As1 Li1 Sc2 Se2 (space group P-3m1) | ML-r²SCAN+rVV10 | calculated density: 4.51 g cm⁻³
Cl1 Nd1 O3 Se1 (space group Pnma) | ML-r2SCAN meta-GGA | 12 component of the elastic stiffness tensor in Voigt notation: 17 GPa
RbNaIn2O4 (space group R-3m), Cr on Rb's site | ML-HSE06 hybrid DFT (remark: further charges may be stable) | (+/0) donor level below the conduction band: 0.89 eV
Cs2 F12 Li1 Rh3 (space group R-3m) | ML-r2SCAN meta-GGA | m*_DOS (electrons): 11.1 m_e
Rb3AsS3 (space group R3m) | ML-r²SCAN+rVV10 and r²SCAN | Fröhlich coupling constant α for electrons: 5.1
ZrTe2(0001) on a BaSnO3(100) substrate | ML-r²SCAN+rVV10 with HSE06 band edges (remark: this method failed a lab check) | p-type Schottky barrier height: 1.40 eV
Sr4NdO(BO3)3 (space group Cm) | ML-HSE06 hybrid DFT (remark: 4f levels left out) | estimated smallest direct band-gap energy Eg,dir: 5.88 eV
As1 Fe4 P3 Y4 (space group P2/m) | ML-r2SCAN meta-GGA | absolute value of the spin polarization at EF: 0.5 %
barium gallate (space group Pna2_1) | ML-r2SCAN meta-GGA | e⁻ polaron binding energy: 114 meV
InSnTe3 (space group P-31m) | ML-r2SCAN meta-GGA | non-SOC r2SCAN band gap: 0.49 eV
Ca1 Cl1 K1 S1 (space group Pnma) | ML-r2SCAN meta-GGA | mean atomic volume: 27.3 Å³/atom
Mg2 Zr1 (space group P-62m) | ML-r2SCAN meta-GGA | 33 component of the elastic stiffness tensor in Voigt notation: 100 GPa
CaMg5Ta2O2N6 (space group P1) | ML-r²SCAN, of the electrons alone, at long wavelengths | Δn: 0.225
La2 Pt2 Sn1 (space group P-62m) | ML-r2SCAN meta-GGA | 12 component of the elastic stiffness tensor in Voigt notation: 74 GPa
Cmc21 Rb2S3(010) on Fm-3m KCl(100) | ML-r²SCAN+rVV10 | interface dipole: -0.43 eV
B4 Rh5 Zr1 (space group P4/mmm) | ML-r2SCAN meta-GGA | ε″ (interband, 1.5 eV): 24.7
BeHg2TeIrO8 (space group C2/c) | ML-r²SCAN shifted to the HSE06 gap | ideal solar conversion efficiency of a 0.5 micron thick PV cell without phonon-assisted absorption: 25.8 %
Ca1 Cu1 Ge2 Rh1 (space group I-4m2) | ML-r2SCAN meta-GGA | FM stabilisation energy against the most favourable competing order: 1 meV per magnetic atom
Au1 Bi1 Ga1 (space group C2) | ML-r²SCAN+rVV10 | reflectivity for light of wavelength 633 nm: 67.9 %
Na12 Nb1 O18 Sb2 Y3 (space group C2) | ML-r²SCAN shifted to the HSE06 gap | birefringence value (Δn) at λ = 589 nm: 0.036
N1 O7 Ta1 Ti1 (space group Cmc2_1) | ML-r2SCAN meta-GGA | maximum TSM electromechanical coupling k²: 2.1 %
Y4AuAl12 (space group Im-3m) | ML-r2SCAN meta-GGA | vt: 3.70 km/s
Bi2MoO6 (space group Pca21), neutral O vacancy | ML-r2SCAN meta-GGA | ΔM_tot per vacancy: 0.017 μB
K1 Nb1 O8 P2 (space group C2/c) | ML-r2SCAN meta-GGA | zero-point vibrational energy (ZPVE): 88 meV/atom